Output of a DFT surrogate for known or invented materials (not calculations).

With ML-HSE06, we obtain for an As-on-Al antisite defect in LuAlAs2 (No. 122) (remark: further charges may be stable) a (+1/0) charge transition level above the VBM of 0.70 eV.

With ML-r²SCAN+rVV10 with HSE06 band edges, we obtain for an O substitutional on P in Au2P7 (No. 12) (remark: further charges may be stable) a (+1/0) charge transition level above the VBM of 0.47 eV.